Surrogate-model predictions

Compound; Method; Remark; Result
Ta(110) in contact with rock salt-structured VN(110); estimated r²SCAN+rVV10; this method has passed no lab check, and failed one on pairs that react; work of separation (WoS) 4.7 J/m^2
CrSb(10-10) grown on NiAl(110); estimated r²SCAN+rVV10; -; work of interfacial separation 2 J/m^2
Hf(0001) in contact with TiAl-terminated antiperovskite-structured Ti3AlC(111); estimated r²SCAN+rVV10; this method has passed no lab check, and failed one on pairs that react; work of separation (WoS) 3.9 J/m^2
CaHBr(001) grown on WS2(0001); estimated r²SCAN+rVV10; -; work of interfacial separation 0.2 J/m^2
V3Ge(100) grown on Ni(100); estimated r²SCAN+rVV10; -; work of interfacial separation 5.1 J/m^2
Ce(111) in contact with Ti-terminated aluminium diboride-structured TiB2(0001); estimated r²SCAN+rVV10; this method has passed no lab check, and failed one on pairs that react; work of separation (WoS) 3.1 J/m^2
P41212 Ti5Si4(100) on P-6m2 MoC(10-10); estimated r²SCAN+rVV10; -; work of interfacial separation 4.4 J/m^2
RuO2(110) grown on SmRh(100); estimated r²SCAN+rVV10; -; work of interfacial separation 4.5 J/m^2
LiPb(10-11) grown on Fe3Al2Si4(001); estimated r²SCAN+rVV10; -; work of interfacial separation 1.9 J/m^2
V3Si(100) grown on Bi4Ge3O12(100); estimated r²SCAN+rVV10; this method failed a lab check: work of separation; work of interfacial separation 2.6 J/m^2
TiGe2(111) grown on TiAl3(101); estimated r²SCAN+rVV10; -; work of interfacial separation 2.8 J/m^2
ErMg(110) grown on Sb2Te3(0001); estimated r²SCAN+rVV10; this method failed a lab check: work of separation; work of interfacial separation 1.9 J/m^2